Approximate values from a learned model for known or invented materials (not first-principles results):

ML-r2SCAN+rVV10 run on amorphous Ta40As16Te40Se4 (remark: a learned potential made the glass) finished: mass per unit volume = 8.92 g/cm^3
ML-HSE06 with spin-orbit coupling where it matters, averaged at 300 K, over all directions run on cubic Au3Y3Sb4 in I-43d, cubic finished: HSE06 mean hole effective mass mh* = 1.09 m0
ML-r2SCAN meta-GGA run on trigonal CoGa5Gd6O18 in P321, trigonal finished: ΔEf = -2.87 eV per atom
ML-r2SCAN meta-GGA run on tetragonal Mg4Au(121) surface in I4/m, tetragonal finished: work function Φ = 3.84 eV
ML-r2SCAN meta-GGA run on TiNi on N-terminated diamond(001) finished: specific interfacial energy = 1.31 J/m²
ML-r2SCAN meta-GGA run on tetragonal Tm2Y12As3CS10(100) surface in I4/mmm, tetragonal finished: work function Φ = 2.51 eV
ML-r2SCAN+U run on orthorhombic V2HfO6 in Amm2, orthorhombic (remark: without LO-TO splitting) finished: highest Γ-point phonon frequency = 823 cm^-1
ML-r2SCAN+rVV10 with HSE06 band edges run on CaCd2P2 (0001)/ZrMo2O8 (001) heterojunction finished: valence-band edge of CaCd2P2 above that of ZrMo2O8 = 3.98 eV
ML-r2SCAN+rVV10 run on rhombohedral Ca3SeO6 in R3, rhombohedral finished: estimated energy band gap = 3.32 eV
ML-r2SCAN meta-GGA run on orthorhombic BiSn2Pt3Au2Y(110) surface in Cmc2_1, orthorhombic finished: surface energy γ = 0.85 J/m²
ML-r2SCAN+rVV10 run on Be(0001) on V-ended V3Si(001) (A15 structure) (remark: this method failed a lab check) finished: W_sep = 3.66 J/m²
ML-r2SCAN+rVV10 run on Pr9Sb5O5 in P4/n, (100) surface finished: surface energy γ = 1.01 J/m²